ML estimates for known or invented materials:

Compound  Space group  Case  Method  Remark  Result
LuNiSb(001) surface  Pnma  -  an ML model of the study of adsorption in HSE06 (starting from r2SCAN's structures)  -  E_ads(O) from HSE06 -1.74 eV
V₅Se₈  C2/m  migration of the Se vacancy, ion charge: -2, path: the easiest  ML-r2SCAN on a learned potential's paths  -  migration energy 1.29 eV
Cu₂Sc₂Ge₄O₁₃  P2₁/m  -  ML-hybrid DFT (HSE06)  -  low-frequency dielectric constant 8.8
Cr₁₂O₂₉(001) surface  C2/m  -  ML-DFT (r2SCAN)  -  surface energy 0.35 J/m²
non-crystalline Nb₂O₅-BaO-SiO₂-GeO₂ (26.5 mol% SiO₂, 25.2 mol% BaO and 15.9 mol% GeO₂, balance Nb₂O₅)  -  -  ML-r2SCAN+rVV10  a learned potential made the glass  elastic modulus 58 GPa
CaMn(VO₄)₂  C2/m  -  ML-r2SCAN+U and HSE06  -  ion-clamped dielectric constant 4.31
Mo₂Al₆Mn(101̄1) surface  P3̄m1  -  ML-DFT (r2SCAN)  -  work function φ 4.27 eV
crystalline W₃Mg on top of amorphous Al₂O₃  -  -  ML-DFT (r2SCAN)  a learned potential made the glass  unrelaxed W_sep 2.76 J/m²
Sc₂OSe₂  P2₁/c  substitutional Br on the O site (Br_O)  ML-hybrid DFT (HSE06)  further charges may be stable  (+/0) charge transition level above the VBM 2.31 eV
Cr2SiO8  Cmc21  at 300 K  ML-DFT (r2SCAN)  -  kL (no isotope scattering) 3.6 W m⁻¹ K⁻¹
CaAl₂O(BO₃)₂(011̄2) surface  R32  from the bulk band edges  ML-DFT (r2SCAN)  -  ionisation energy 7.40 eV
amorphous Zr63Ni27Y10 oxide  -  -  ML-r2SCAN+rVV10  a learned potential made the glass  density (d) 5.56 g/cm3
monolayer Bi2Te3 on graphite  -  -  ML-r2SCAN+rVV10  -  unrelaxed work of adhesion 0.26 J/m²
La₂BeO₄  I4/mmm  -  ML-DFT (r2SCAN)  -  valence-band hole effective mass 1.73 mₑ
crystalline W3TaN4 on amorphous HfO2  -  -  ML-DFT (r2SCAN)  a learned potential made the glass; this method failed a lab check  effective work function (EWF) 4.75 eV
SrLaAgSe₂S  Cmcm  substitutional Mg on the La site (Mg_La), in the growth limit that most favours this defect  ML-r2SCAN+rVV10 with HSE06 band edges  further charges may be stable  formation energy with the Fermi level at midgap 0.80 eV
Cu₂MgSiTeS₃  Cm  Te vacancy (V_Te)  ML-DD-RSH-CAM  further charges may be stable  (0/-) charge transition level above the VBM 2.04 eV
InGaAs (In fraction 0.6875)/InAlAs (In fraction 0.4375) heterostructure on a (001) InP substrate  -  -  ML-HSE06+SOC  this method failed a lab check  conduction band offset (In₀.₄₃₇₅Al₀.₅₆₂₅As relative to In₀.₆₈₇₅Ga₀.₃₁₂₅As) 0.71 eV
LiInSiS₄  Imma  -  ML-r2SCAN+rVV10  -  valence-band hole effective mass 0.91 mₑ
Mg₂₄In₁₅SbN₃₂  P1  -  ML-DFT (r2SCAN)  -  optical dielectric constant calculated with r2SCAN 6.10
YAg₃OBr₃F  P4/nmm  -  ML-DFT (r2SCAN)  -  bulk modulus B 49.4 GPa
non-crystalline B₂O₃/P₂O₅-doped SiO₂ (15.9 mol% B₂O₃ and 6.1 mol% P₂O₅)  -  -  ML-r2SCAN+rVV10  a learned potential made the glass  density (d) 2.15 g/cm3
interface between Ni₂In and GaN(0001)  -  -  ML-DFT (r2SCAN)  -  interfacial energy γ 1.06 J/m²
Si₂Te₃S  Cm  S vacancy (V_S)  ML-DD-RSH-CAM  further charges may be stable  (0/-) charge transition level above the VBM 2.01 eV